Machine-learning estimates, not calculations

orthorhombic HfO2 in Pca21, pair made of substitutional silicon on the oxygen site and the cobalt interstitial (Si_O–Co_i); ML-HSE06; binding energy (positive if they attract) (Fermi level at the conduction band's bottom): 0.33 eV
zinc-blende ZnSe in F-43m, Hf on Zn's site next to interstitial Be; surrogate HSE06 (remark: shallow levels aren't counted); transition level above valence band (+2/+1): 1.98 eV
baddeleyite (ZrO2), pair made of substitutional indium on the zirconium site and substitutional tungsten on the zirconium site (InZr–WZr); ML-HSE06 (remark: shallow levels aren't counted); transition level above valence band (-1/-2): 5 eV
4H-SiC, pair made of substitutional fluorine on the carbon site and substitutional platinum on the silicon site (FC–PtSi); ML-predicted HSE06 (remark: shallow levels aren't counted); transition level above valence band (+1/0): 1.43 eV